Surrogate-model predictions

Calculations on FeAs2(101) with a BaCeO3(010) overlayer with ML-r2SCAN+rVV10 yield an ideal work of separation (W_sep) of 1.2 J/m².
With ML-r2SCAN+rVV10, we obtain for fcc Co(110) with a ZrSiSe(001) overlayer an ideal work of separation (W_sep) of 1.5 J/m².
Calculations on MgPd(110) with a ZrGe2(001) overlayer with ML-r2SCAN+rVV10 yield an ideal work of separation (W_sep) of 2.1 J/m².